Surrogate-model predictions

[ML-HSE06] 2H-molybdenum(IV) sulfide [P63/mmc], Re_Mo–Cu_i center: E_b ((Re_Mo-Cu_i)⁰ formed from Re_Mo⁰ + Cu_i⁰, positive means attraction) = 0.47 eV
[ML-estimated HSE06] diamond (carbon), Mg_C–Sb_C center: E_b ((Mg_C-Sb_C)¹⁻ formed from Mg_C²⁻ + Sb_C¹⁺, positive means attraction) = 2.48 eV
[ML-predicted HSE06] cubic magnesia [Fm-3m], Ge_Mg–Hf_Mg center (remark: shallow levels aren't counted): (1−/0) charge transition level above the VBM = 5.98 eV
[ML-estimated HSE06] rhombohedral yttrium oxyfluoride [R-3m], Ta_i diffusion, triply positive: migration barrier = 2.05 eV
[ML-r²SCAN] diamond-cubic silicon [Fd-3m], Zr_i diffusion, singly positive: migration barrier = 2.3 eV
[ML-predicted HSE06] monoclinic IGZO [P2/m], Be_Ga–F_i center, long-range-ordered alloy: E_b ((Be_Ga-F_i)²⁻ formed from Be_Ga¹⁻ + F_i¹⁻, positive means attraction) = -0.24 eV
[surrogate HSE06] rutile stannic oxide, Cu_Sn–Nb_Sn center (remark: shallow levels aren't counted): (2−/1−) charge transition level above the VBM = 1.78 eV
[ML-estimated HSE06] alpha-aluminium oxide, As_Al–Fe_Al center (remark: shallow levels aren't counted): (1+/2+) charge transition level above the VBM = 3.16 eV
[estimated HSE06] anatase TiO2 [I41/amd], Nb on Ti's site next to Zn on Ti's site: E_b ((Nb_Ti-Zn_Ti)¹⁺ formed from Nb_Ti¹⁺ + Zn_Ti⁰, positive means attraction) = 0.17 eV
[ML-HSE06] zinc-blende silicon carbide, Ag_C–Ge_C center: E_b (Fermi level at the valence band maximum, positive means attraction) = 0.08 eV
[ML-estimated HSE06] wurtzite gallium(III) nitride, F_N–Ga_i center: E_b ((F_N-Ga_i)⁵⁺ formed from F_N²⁺ + Ga_i³⁺, positive means attraction) = -2.47 eV
[ML-HSE06] diamond-cubic germanium [Fd-3m], vacancy-mediated Sn diffusion on the Ge sublattice, net charge 0: migration barrier = 1.08 eV
[ML-predicted HSE06] A-type lanthanum(III) oxide, Cd_La–Te_O center: E_b ((Cd_La-Te_O)¹⁺ formed from Cd_La¹⁻ + Te_O²⁺, positive means attraction) = 1.65 eV
[surrogate r²SCAN] wurtzite aluminum nitride [P63mc], Ar_i diffusion, net charge 0: migration barrier = 1.07 eV
[estimated r²SCAN] zinc-blende aluminum arsenide [F-43m], Mo_i diffusion, singly positive: migration barrier = 1.5 eV
[estimated HSE06] cubic indium(III) phosphide [F-43m], Ga_In–I_P center: E_b ((Ga_In-I_P)⁰ formed from Ga_In⁰ + I_P⁰, positive means attraction) = 0.31 eV